intermetallic HfAl₂Mn (space group F4̄3m); ML-r2SCAN; predicted band gap: 0.00 eV
Ag₄YGa₃(SO₄)₈ (space group C2/m); ML-r2SCANh; predicted band gap: 4.57 eV
Ti3P2O11 (space group C2); ML-r2SCAN+U; predicted band gap: 3.12 eV
Mn₂O₃(OH) (space group Pm); ML-r2SCAN+U; predicted band gap: 1.01 eV
Y6CoPdPt2 (space group R3); ML-r2SCAN; predicted band gap: 0.00 eV
Co2Ir5Al4Sb4 (space group R3m); ML-r2SCAN+rVV10; predicted band gap: 0.00 eV
intermetallic Al₁₈Fe₁₂Ni₅Ru₂₅ (space group P2/m); ML-r2SCAN; predicted band gap: 0.00 eV
tin magnesium sulfide Sn₂Mg₃S₆ (space group P31m); ML-r2SCAN+rVV10; predicted band gap: 1.07 eV